Crystal  Functional  Remark  Static dielectric constant
amorphous Al84B8Ta4Zn4 oxide  ML-r2SCAN  a learned potential made the glass  8.7